Machine-learning estimates for possibly hypothetical materials

Compound  Functional  Remark  E_c − E_F at the interface [eV]
hexagonal Zn(10-10) on top of monoclinic SrNb2O6(010)  ML-r2SCAN+rVV10 with HSE06 band edges  this method failed a lab check  0.32